{"compound": "zirconium iodide ZrI₂", "space_group": "P2₁/m, monoclinic", "system": "Te incorporated on the I sublattice (Te_I)", "method": "ML-r2SCAN+rVV10 with HSE06 band edges", "remark": "further charges may be stable", "transition level above valence band (0/-1) [eV]": 0.45}
{"compound": "C₈H₇N₃OS", "space_group": "P2₁/c, monoclinic", "method": "ML-r2SCAN+rVV10", "electron effective mass [electron masses]": 5.3}
{"compound": "amorphous Ge10As20Si7S63", "method": "an ML model of a learned potential", "density [g/cm³]": 2.49}
{"compound": "Bi3Ta on amorphous Al2O3", "method": "ML-DFT-r2SCAN", "remark": "a learned potential made the glass", "unrelaxed work of separation [J/m²]": 0.20}
{"compound": "Ge1 S4 Si1 Zn4(31-42) surface", "space_group": "R3m, rhombohedral", "method": "ML-r2SCAN+rVV10", "surface energy [J/m²]": 0.86}
{"compound": "tantalum molybdenum carbide Ta₄MoC₄", "space_group": "P3m1, trigonal", "method": "ML-DFT-r2SCAN", "shear modulus [GPa]": 191}
{"compound": "ScIr2 on BeTe(001)", "method": "ML-r2SCAN with HSE06 band edges", "remark": "this method failed a lab check", "electron barrier [eV]": 1.69}
{"compound": "Cr3 Mn1 Sc1 Ta4 V15", "space_group": "P4/mmm, tetragonal", "method": "ML-DFT-r2SCAN", "shear modulus [GPa]": 53}